{"compound": "Zn3MnCaSr3Te4O4", "space_group": "P63mc", "method": "ML-DFT-HSE06", "estimated electronic band gap [eV]": 2.78}
{"compound": "arsenic (0001)/single-layer gallium(II) sulfide", "method": "ML-r2SCAN+rVV10 with HSE06 band edges", "remark": "this method failed a lab check", "Schottky barrier Φ_n [eV]": 0.76}
{"compound": "Zr2TiTe2 homobilayer", "method": "ML-r2SCAN+rVV10", "remark": "this method failed a lab check", "interfacial work of separation [J/m²]": 0.402}
{"compound": "LiSBr homobilayer", "method": "ML-r2SCAN+rVV10", "remark": "this method failed a lab check", "interfacial work of separation [J/m²]": 0.231}
{"compound": "amorphous Ge34As28Se27Te11", "method": "ML-r2SCAN+rVV10", "remark": "a learned potential made the glass", "Young's modulus of elasticity [GPa]": 28.9}
{"compound": "amorphous 56.4Nb2O5·25.5Al2O3·18.2SrO", "method": "ML-r2SCAN with HSE06's shift", "remark": "a learned potential made the glass; this method failed a lab check", "estimated optical gap E_opt from Tauc extrapolation [eV]": 4.37}
{"compound": "(0 0 1) Co9Sr3P7 surface", "space_group": "I4/mmm", "method": "ML-DFT-r2SCAN", "ΔE_O* (r2SCAN) [eV]": -1.63}
{"compound": "(1 1 0) ZnAu5Mn surface", "space_group": "P4/mmm", "method": "ML-DFT-r2SCAN", "E_surf [J/m²]": 1.02}